Values estimated by a neural network for possibly hypothetical materials:

According to ML-r²SCAN+rVV10, I4_1/a AgTcO4 (101)/P-3m1 MgO2H2 (0001) (remark: this method failed a lab check) has a work of separation of 0.49 J/m2.
According to ML-r²SCAN+rVV10, Pbca HfO2 (010)/P-3m1 BaMg2Sb2 (10-11) (remark: this method failed a lab check) has a work of separation of 1.06 J/m2.
At the ML-r²SCAN+rVV10 level, Fd-3m ZnGa2O4 (111)/I4/mmm TiAl3 (101) (remark: this method failed a lab check) shows a work of separation of 3.41 J/m2.
According to ML-r²SCAN+rVV10, P63/mmc Cd(10-10) on P-3m1 Ba3MgNb2O9(11-20) (remark: this method failed a lab check) has a work of separation of 0.67 J/m2.
According to ML-r²SCAN+rVV10, Ibam SiS2 (100)/P4/mmm TiAlN2 (001) [rock salt (100)] (remark: this method failed a lab check) has a work of separation of 0.88 J/m2.
At the ML-r²SCAN+rVV10 level, Ccce AuSn4 (010)/Fmmm Cs2P3 (111) (remark: this method failed a lab check) shows a work of separation of 0.46 J/m2.
According to ML-r²SCAN+rVV10, P4/mbm YB4 (110)/I4/mmm Ba2SnO4 (001) (remark: this method failed a lab check) has a work of separation of 1.75 J/m2.
At the ML-r²SCAN+rVV10 level, P63/mcm Sc5Ge3(10-10) on C2/m BaBiO3(010) (remark: this method failed a lab check) shows a work of separation of 4.70 J/m2.
At the ML-r²SCAN+rVV10 level, P63mc CdBr2(0001) [4H polytype] on Cmce Ba2PdF6(100) (remark: this method failed a lab check) shows a work of separation of 0.23 J/m2.
At the ML-r²SCAN+rVV10 level, Fd-3m Pd13Te3 (111)/I-42d ZnGeP2 (110) (remark: this method failed a lab check) shows a work of separation of 2.40 J/m2.
At the ML-r²SCAN+rVV10 level, Pnma Ir3Si4 (100)/R-3 Mo3Te4 (10-11) (remark: this method failed a lab check) shows a work of separation of 1.38 J/m2.
At the ML-r²SCAN+rVV10 level, P6_3/mmc Ta4AlC3 (0001)/Pm-3m TaIr3 (111) (remark: this method failed a lab check) shows a work of separation of 6.07 J/m2.
According to ML-r²SCAN+rVV10, Fm-3m NaCl (110)/Fd-3m Si (110), lattice match 3 (remark: this method failed a lab check) has a work of separation of 0.56 J/m2.
At the ML-r²SCAN+rVV10 level, Cmce Ga (111)/P6_3mc ZnO (11-20) (remark: this method failed a lab check) shows a work of separation of 1.33 J/m2.
At the ML-r²SCAN+rVV10 level, Fm-3m Ag (110)/Fd-3m PrMg2 (100) (remark: this method failed a lab check) shows a work of separation of 2.19 J/m2.
According to ML-r²SCAN+rVV10, P6/mmm ScB2 (0001)/F-43m ErNiSb (110) (remark: this method failed a lab check) has a work of separation of 3.24 J/m2.
At the ML-r²SCAN+rVV10 level, I4/mmm CsAuCl3 (001)/P3_121 Te (10-10) (remark: this method failed a lab check) shows a work of separation of 0.19 J/m2.
At the ML-r²SCAN+rVV10 level, Im-3m Fe(110) on I41/amd LuVO4(100) (remark: this method failed a lab check) shows a work of separation of 1.43 J/m2.
According to ML-r²SCAN+rVV10, Pm-3m YPt3 (110)/F-43m AlSb (110) (remark: this method failed a lab check) has a work of separation of 3.22 J/m2.
At the ML-r²SCAN+rVV10 level, P2_1/m Ta2Se3 (10-1)/F-43m ZnS (110) (remark: this method failed a lab check) shows a work of separation of 0.29 J/m2.
At the ML-r²SCAN+rVV10 level, Pm-3m Ni3Ge(111) on I4122 CdAs2(110) (remark: this method failed a lab check) shows a work of separation of 1.75 J/m2.
At the ML-r²SCAN+rVV10 level, P6/mmm NbB2 (10-11)/Pnma Ir2Si (010) (remark: this method failed a lab check) shows a work of separation of 3.81 J/m2.
At the ML-r²SCAN+rVV10 level, Fm-3m NaCl (100)/Pmn2_1 Cu2ZnSiS4 (010) (remark: this method failed a lab check) shows a work of separation of 0.29 J/m2.
According to ML-r²SCAN+rVV10, F-43m TaRuSb (110)/P-3m1 BaMg2Bi2 (10-11) (remark: this method failed a lab check) has a work of separation of 1.35 J/m2.
According to ML-r²SCAN+rVV10, Pm-3n Mo3Ga (111)/P-43m Cu3VSe4 (110) (remark: this method failed a lab check) has a work of separation of 2.54 J/m2.
At the ML-r²SCAN+rVV10 level, P4/mmm TiAlN2(001) [rock salt (100)] on P4/nmm PbClF(001), fit 2 (remark: this method failed a lab check) shows a work of separation of 0.74 J/m2.
According to ML-r²SCAN+rVV10, F-43m BP(110) on Pcca BiGaO3(001) (remark: this method failed a lab check) has a work of separation of 1.70 J/m2.
At the ML-r²SCAN+rVV10 level, Pm-3m ScAl3(100) on C2/c CaAl4O7(110) (remark: this method failed a lab check) shows a work of separation of 1.62 J/m2.
According to ML-r²SCAN+rVV10, Immm LiC(011) on Pnnm InS(010) (remark: this method failed a lab check) has a work of separation of 0.50 J/m2.
According to ML-r²SCAN+rVV10, R-3c AlF3(10-14) on Cmce P(010) (remark: this method failed a lab check) has a work of separation of 0.20 J/m2.
At the ML-r²SCAN+rVV10 level, P4_2/mnm RuO2 (100)/Pm-3m PbTiO3 (110), lattice match 2 (remark: this method failed a lab check) shows a work of separation of 1.65 J/m2.
According to ML-r²SCAN+rVV10, Pn-3m Cu2O(110) on I4/mmm Bi2O2Se(103) (remark: this method failed a lab check) has a work of separation of 1.26 J/m2.